1. NiGe(101)/Ba3V2O8(01-12) interface: ML-r²SCAN+rVV10 with HSE06 band edges (remark: this method failed a lab check) electron barrier 1.34 eV